crystalline HfAlC2 gate on ZrO2, with 4.5 interfacial O atoms per nm² by ML-r²SCAN (remark: a learned potential made the glass) => unrelaxed W_sep 3.94 J m⁻²
intermetallic Pt3Ag4 in #12, (401) surface by ML-RPBE => RPBE adsorption energy of H -0.37 eV
a-LaZrOx (La:Zr = 96:4) by ML-r²SCAN (remark: a learned potential made the glass) => static relative permittivity 26.7
crystalline ZnRu gate on HfO2 by ML-r²SCAN (remark: a learned potential made the glass) => unrelaxed W_sep 1.31 J m⁻²
As(01-12)/1L-Sb2Te3 by ML-r2SCAN+rVV10 with HSE06 band edges (remark: this method failed a lab check) => electron injection barrier -0.04 eV
trigonal BeF2(10-10) on an orthorhombic BaSiO3(001) substrate by ML-r2SCAN+rVV10 (remark: this method failed a lab check) => separation work 1.30 J m⁻²
MgNi2In in P63/mmc, (10-11) surface by an ML model of the study of adsorption in HSE06+D4 (starting from r2SCAN's structures) => HSE06+D4 adsorption energy of hydrogen -0.76 eV
ScNiSi/AlSb(110) contact by ML-r2SCAN with HSE06 band edges (remark: this method failed a lab check) => electron injection barrier 0.81 eV
Ge3Co2Au2 in #139 by ML-r²SCAN => bulk modulus B 131 GPa
Pd(001) on Ca-ended CaZrO3(010) (orthorhombic perovskite structure) by ML-r2SCAN+rVV10 with HSE06 band edges => electron injection barrier 2.64 eV
YGe/GaN(10-10) contact by ML-r²SCAN => specific interfacial energy 0.76 J m⁻²
BSrF in #129, (101) surface by ML-r²SCAN => WF 2.28 eV
BaHf0.25Sn0.75O3/LaSc0.5In0.5O3 on LaSc0.5In0.5O3(001) by an ML model of a dielectric-dependent hybrid + spin-orbit coupling (remark: this method failed a lab check) => conduction-band offset (second layer minus the first layer) 2.30 eV
BaSnO3/SrZrO3 on LaScO3(001) by an ML model of a dielectric-dependent hybrid + spin-orbit coupling (remark: this method failed a lab check) => valence-band offset (first layer minus the second layer) -0.09 eV
YBiCa2O6 in R3 by ML-r²SCAN => static dielectric constant κ 13.5
Ba3Sb2P4 in #15, phosphorus self-interstitial by ML-r2SCAN with HSE06 band edges (remark: further charges may be stable) => (-1/0) CTL above the VBM 0.62 eV